README: all listed values are machine-learned estimates of what the stated method would give and should not be cited as calculations or measurements. Some random noise has been added.

The ML-estimated HSE06 hybrid DFT result for the pairing energy (positive = bound) for neutral defects of a S–As defect pair (S_O–As_O) in MgO is -0.17 eV.
Density functional theory with ML-estimated HSE06 hybrid DFT puts the E_bind (positive if bound) for neutral pair from neutral constituents for the Ni–C complex (Ni_{i}–C_{i}) in fluorite CeO2 at about 2.92 eV.
Based on ML-estimated HSE06 hybrid DFT, the E_bind (positive = bound) for neutral pair from neutral constituents for the W_i-Ca_Al complex in corundum (Al2O3) is estimated at 6.6 eV.
Our ML-estimated HSE06 hybrid DFT estimate of the binding energy of the complex (neutral defects, isolated defects minus complex) for Au on Zn's site next to interstitial Na in zinc-blende ZnS (F-43m) is about 4.4 eV.
Note on a defect pair in 1L tungsten diselenide with gallium on the W sublattice next to the titanium adatom: binding energy (energy released when two neutral defects form a neutral pair) with ML-estimated HSE06 hybrid DFT is 3.7 eV.
Our ML-estimated HSE06 hybrid DFT estimate of the E_bind for neutral defects (isolated defects minus complex) for the vacancy–silicon complex (v_Y–Si_O) in cubic Y₂O₃ (Ia-3, cubic) is about 6.4 eV.
What does ML-estimated HSE06 hybrid DFT give for the E_bind for neutral pair from neutral constituents (energy cost of separating the pair) of antimony substituting for oxygen neighboring bromine substituting for oxygen in tetragonal TiSrO₃ (I4/mcm, tetragonal)? 2.2 eV.
With the ML-estimated HSE06 hybrid DFT functional, the pair binding energy (neutral defects, energy cost of separating the pair) for a Ti dopant on a Ga site complexed with a vacancy on the Ga sublattice in CuAu-I ordered InGaAs₂ (an ordered alloy) works out to 1.1 eV.
Method: ML-estimated HSE06 hybrid DFT; property: E_bind (neutral defects, isolated defects minus complex); structure: the Co_{i}-C_{N} complex in AlN; value: 4.5 eV.
Evaluating the binding energy of the complex for neutral pair from neutral constituents (> 0 is attractive) for a v_Zn-Mo_i pair in zinc telluride (ZnTe) with ML-estimated HSE06 hybrid DFT gives 3.6 eV.
ML-estimated HSE06 hybrid DFT puts the E_bind for neutral pair from neutral constituents (> 0 is attractive) for interstitial Nb next to interstitial Ta in ceria (CeO2) (Fm-3m) at about 0.2 eV.
Method: ML-estimated HSE06 hybrid DFT; property: binding energy (positive if they attract) (between neutral defects); structure: the Mg–Zr complex (Mg_B–Zr_i) in cubic BAs; value: about 2.7 eV.
Question: For the P–O complex (P_C–O_C) in 4H-SiC, what is the binding energy of the complex (neutral defects, positive means attraction) in ML-estimated HSE06 hybrid DFT? Answer: 1.0 eV.
Note that the ML-estimated HSE06 hybrid DFT association energy (energy released on pairing, with all species neutral) for a complex of one palladium atom adsorbed on the sheet and substitutional antimony on the S site at nearest-neighbour separation in 1L tungsten disulfide is 1.9 eV.
The ML-estimated HSE06 hybrid DFT number for the binding energy (positive if they attract) (between neutral defects) of a cobalt dopant on a zinc site next to a hydrogen dopant on a tellurium site in ZnTe (F-43m) is 1.49 eV.
